Values estimated by a neural network for known or invented materials (not first-principles results)

| compound | space group | system | functional | remark | result |
|---|---|---|---|---|---|
| C17H11CeO11 | P-1 | - | ML-r²SCAN+rVV10 | - | effective mass of electrons 8.9 m0 |
| Cu<sub>3</sub>TaTe<sub>4</sub> (copper tantalum telluride) | P-43m | I substituting for Te (I<sub>Te</sub>), in the growth that favours it most | ML-r²SCAN+rVV10 with HSE06 band edges | further charges may be stable | midgap formation energy 1.49 eV |
| CsCr<sub>3</sub>CuAgF<sub>20</sub> | P-1 | - | ML-r²SCAN+U | - | modulus of rigidity (G) 10.5 GPa |
| Ba<sub>3</sub>Ca<sub>6</sub>Y<sub>3</sub>Zn<sub>18</sub>Cu<sub>2</sub> | P6/mmm | - | ML-r²SCAN | - | incompressibility 44.3 GPa |
| Y<sub>2</sub>SeF<sub>4</sub> | R-3m | - | ML-r²SCAN | - | effective mass of electrons 1.32 m0 |
| GaAs0.8125Sb0.1875/Al0.25Ga0.75As on GaAs(110) | - | - | ML-HSE06 + spin-orbit coupling | this method failed a lab check | band offset CBM(Al<sub>0.25</sub>Ga<sub>0.75</sub>As) − CBM(GaAs<sub>0.8125</sub>Sb<sub>0.1875</sub>) 0.15 eV |
| amorphous germanium-silicon-selenium (52 at.% Ge, 12 at.% Si and 36 at.% Se) | - | - | ML-HSE06 | a learned potential made the glass | predicted energy gap excluding band tails 1.67 eV |
| a-Al<sub>19.6</sub>Si<sub>19.6</sub>O<sub>45.7</sub>N<sub>15.2</sub> | - | - | ML-r²SCAN+rVV10 | a learned potential made the glass | E 143 GPa |